Output of a DFT surrogate for materials that may not exist (not first-principles results):

With ML-r²SCAN, we obtain for ScGa on InAlAs2(001) an interface energy E_int of -0.55 J/m2.
With ML-r²SCAN, we obtain for ScB2 on CdS(000-1) an interface energy E_int of -0.50 J/m2.
Calculations on CaAl2 deposited on Si (001) with ML-r²SCAN yield an interface energy E_int of 0.61 J/m2.
Calculations on W2B deposited on Cd2SeTe (001) with ML-r²SCAN yield an interface energy E_int of 1.98 J/m2.
With ML-r²SCAN, we obtain for Au3Zn deposited on GaSb (110) an interface energy E_int of 0.46 J/m2.
With ML-r²SCAN, we obtain for Nb deposited on BP (110) an interface energy E_int of 0.51 J/m2.
With ML-r²SCAN, we obtain for Zr3Si2 deposited on Ge (111) an interface energy E_int of 0.43 J/m2.
Calculations on AuSb2 deposited on SiGe (001) with ML-r²SCAN yield an interface energy E_int of 0.66 J/m2.
With ML-r²SCAN, we obtain for Nb3Ir deposited on GaN (10-10) an interface energy E_int of 1.49 J/m2.
With ML-r²SCAN, we obtain for CuGa2 on c-BN(001) an interface energy E_int of 4.31 J/m2.
With ML-r²SCAN, we obtain for NiP deposited on Ge (111) an interface energy E_int of 0.97 J/m2.
Calculations on La5Si3 deposited on 4H-SiC (0001) with ML-r²SCAN yield an interface energy E_int of 1.51 J/m2.
Calculations on Zr2Ag on Si(111), with segregated B with ML-r²SCAN yield an interface energy E_int of -0.70 J/m2.
Calculations on Hf deposited on F-terminated diamond (001) with ML-r²SCAN yield an interface energy E_int of -2.14 J/m2.
Calculations on ScRh on O-terminated diamond(111) with ML-r²SCAN yield an interface energy E_int of -6.11 J/m2.
With ML-r²SCAN, we obtain for TiGa3 deposited on SiGe (110) an interface energy E_int of 1.03 J/m2.